Machine-learning estimates, not calculations

At the ML-estimated r2SCAN+rVV10 level, Ni(111) on HfN(110) (rock salt structure) (remark: this method has passed no lab check, and failed one on pairs that react) shows a work of separation of 3.89 J/m². According to ML-estimated r2SCAN+rVV10, ScPt(111) (Pm3̄m) on platinum(111) (Fm3̄m) has a work of separation of 4.02 J/m². At the ML-estimated r2SCAN+rVV10 level, Re(0001) on AlN(10−10) (wurtzite structure) (remark: this method failed its lab check) shows a work of separation of 2.82 J/m². At the ML-estimated r2SCAN+rVV10 level, niobium(100) (Im3̄m) on cobalt monosilicide (100) (P2₁3) shows a work of separation of 4.02 J/m².